At the ML model of a dielectric-dependent hybrid + SOC level, the β-(InxGa1−x)2O3 (x = 0.125)/β-(AlxGa1−x)2O3 (x = 0.375) heterojunction, coherently strained to (−201)-oriented β-Al0.75Ga1.25O3 (remark: this method failed a lab check) shows a valence band lineup (β-In0.25Ga1.75O3 measured from β-Al0.75Ga1.25O3) of 0.32 eV.
According to an ML model of a dielectric-dependent hybrid + SOC, β-Al0.5In0.5GaO3/β-In0.25Ga1.75O3 on β-Al0.5Ga1.5O3(001) (remark: this method failed a lab check) has a valence band lineup (β-Al0.5In0.5GaO3 measured from β-In0.25Ga1.75O3) of 0.23 eV.